These calculated values have been blurred a little, so none is exact.

System: an YScO<sub>3</sub>/LaAl<sub>x</sub>Sc<sub>1−x</sub>O<sub>3</sub> (x = 0.75) heterostructure on a (001) YScO<sub>3</sub> substrate; functional: approximate dielectric-dependent hybrid + SOC; hole barrier from the first layer into the second: -0.12 eV.
The approximate HSE06 + SOC hole barrier from the first layer into the second for an AlAs<sub>1−x</sub>P<sub>x</sub> (x = 0.0625)/Al<sub>0.375</sub>Ga<sub>0.625</sub>As<sub>0.8125</sub>P<sub>0.1875</sub> heterostructure on a (001) GaAs substrate is about -0.4 eV.
Within approximate dielectric-dependent hybrid + SOC, the hole barrier from the first layer into the second for a β-Ga<sub>2</sub>O<sub>3</sub>/β-Al<sub>x</sub>In<sub>1−x</sub>GaO<sub>3</sub> (x = 0.5) heterostructure on a (−201) β-In<sub>0.25</sub>Ga<sub>1.75</sub>O<sub>3</sub> substrate (remark: this method failed a lab check: barrier for holes) comes to about -0.3 eV.
The approximate dielectric-dependent hybrid + SOC prediction for the hole barrier from the first layer into the second of a KNb<sub>x</sub>Sb<sub>1−x</sub>O<sub>3</sub> (x = 0.75)/LaScO<sub>3</sub> heterostructure on a (001) GdScO<sub>3</sub> substrate is about -0.4 eV.
[approximate HSE06 + SOC] The hole barrier from the first layer into the second for AlSb/In0.875Ga0.125As on GaSb(001) is about -0.1 eV.
In the case of a GaAs<sub>1−x</sub>P<sub>x</sub> (x = 0.0625)/In<sub>0.25</sub>Ga<sub>0.75</sub>As<sub>0.4375</sub>P<sub>0.5625</sub> heterostructure on a (001) GaAs substrate, the hole barrier from the first layer into the second from approximate HSE06 + SOC is about 0.4 eV.
For the hole barrier from the first layer into the second for GaSb/In0.3125Ga0.6875As0.3125Sb0.6875 on GaSb(001), the approximate HSE06 + SOC value is -0.14 eV.
If approximate HSE06 + SOC is used for an In<sub>0.3125</sub>Ga<sub>0.6875</sub>As<sub>0.25</sub>Sb<sub>0.75</sub>/InAs heterostructure on a (001) InAs substrate, the resulting hole barrier from the first layer into the second is 0.43 eV.
The approximate HSE06 + SOC functional places the hole barrier from the first layer into the second for a MgS<sub>1−x</sub>Te<sub>x</sub> (x = 0.1875)/CdS heterostructure on a (001) Hg<sub>0.25</sub>Zn<sub>0.75</sub>Se substrate at 0.32 eV.
The approximate HSE06 + SOC functional places the hole barrier from the first layer into the second for Hg0.125Cd0.875S0.6875Se0.25Te0.0625/Hg0.375Mg0.625Se on InP(110) at 0.16 eV.
